According to ML-r2SCAN+rVV10, a dilute O solute on C's site in C [R-3m] has an enthalpy of solution from the pure element of 2.9 eV.